Machine-learning estimates, not calculations

{"formula": "Pm-3m CuAu3(100)/I-4 Ni3P(110) interface", "xc": "estimated r2SCAN+rVV10", "work of separation per unit area [J/m^2]": 2.6}
{"formula": "C2/m Ni3Sn4(001)/Pm-3m ErMg(110) interface", "xc": "estimated r2SCAN+rVV10", "work of separation per unit area [J/m^2]": 2.5}
{"formula": "Cmcm YGe3(001)/Cmcm LaRh(010) interface", "xc": "estimated r2SCAN+rVV10", "work of separation per unit area [J/m^2]": 1.8}
{"formula": "Fm-3m TiC(100)/I-42d ZnSnSb2(100) interface", "xc": "estimated r2SCAN+rVV10", "remark": "this method failed a lab check: work of separation", "work of separation per unit area [J/m^2]": 1}
{"formula": "P63/mmc Ti2AlN(0001) on P6222 TaGe2(10-11)", "xc": "estimated r2SCAN+rVV10", "work of separation per unit area [J/m^2]": 4.1}
{"formula": "Fm-3m NdS(100) on P43212 Cu2S(101)", "xc": "estimated r2SCAN+rVV10", "remark": "this method failed a lab check: work of separation", "work of separation per unit area [J/m^2]": 1.2}
{"formula": "R-3m CuInO2(11-20)/Pm-3m CsCl(100) interface", "xc": "estimated r2SCAN+rVV10", "work of separation per unit area [J/m^2]": 0.6}
{"formula": "P4mm BaTiO3(100)/P4/nmm PrOCl(001) interface", "xc": "estimated r2SCAN+rVV10", "work of separation per unit area [J/m^2]": 0.7}
{"formula": "Sn(100) on an antifluorite-structured Na2O(111) substrate", "xc": "estimated r2SCAN+rVV10", "remark": "this method failed a lab check: a work of adhesion's change between two substrates", "interface separation energy [J/m^2]": 0.4}
{"formula": "Pmmn RuB2(100)/Fm-3m Cu(110) interface", "xc": "estimated r2SCAN+rVV10", "work of separation per unit area [J/m^2]": 3.5}
{"formula": "P6_3/mmc AuSn(10-11)/P-3m1 SrMg2N2(0001) interface", "xc": "estimated r2SCAN+rVV10", "remark": "this method failed a lab check: work of separation", "work of separation per unit area [J/m^2]": 1.2}
{"formula": "Fm-3m HfC(100)/Cmc2_1 Cs2S3(110) interface", "xc": "estimated r2SCAN+rVV10", "remark": "this method failed a lab check: work of separation", "work of separation per unit area [J/m^2]": 0.4}